Provenance: each value below was estimated by a machine-learned model emulating the named method, and none was calculated or measured. Some random noise has been added.

Based on ML-estimated HSE06, the neutral-pair binding energy for the Ba_Ge substitutional defect next to interstitial Ru in SiGe is estimated at about 2.3 eV.
The entry for a vacancy whose nearest neighbours include one Al and one C in germanium (remark: all defects neutral) records the ML-estimated HSE06 total binding energy as 1.0 eV.
As for an extra Mo atom between lattice sites trapped by the vacancy-centred Mg2V cluster in Si (Fd-3m), the interstitial detachment energy (cost of moving the added interstitial far from the cluster, all species neutral) with ML-estimated HSE06 comes out at 2.2 eV.
The table lists the ML-estimated HSE06 total binding energy for a single NGa2V defect in silicon (remark: all defects neutral) as 4.6 eV.
According to ML-estimated HSE06, the neutral binding energy (referenced to the two isolated neutral defects, positive if pairing is favoured) for a single Hf interstitial immediately neighbouring one Na atom in an interstitial position in SiGe, ordered as zinc blende (the real alloy is random) equals about 0.93 eV.
This section concerns SiGe (F-43m) containing the N_i defect and a single As atom replacing Ge as nearest neighbours, whose neutral binding energy (referenced to the two isolated neutral defects, positive if pairing is favoured) in ML-estimated HSE06 is 0.7 eV.
The ML-estimated HSE06 number for the binding energy (cost of moving the two defects far apart, all species neutral) of germanium with one Co atom in an interstitial position sitting right next to substitutional Ti is 1.0 eV.
The neutral-state binding energy that ML-estimated HSE06 assigns to substitutional Cr paired with substitutional Cu on the Ge site at nearest-neighbour distance in Ge (Fd-3m) is about 0.4 eV.
ML-estimated HSE06 puts the neutral-pair binding energy for the nearest-neighbour configuration of an interstitial O atom and a single Pd atom replacing Ge in SiGe, ordered as zinc blende (the real alloy is random) at 0.21 eV.
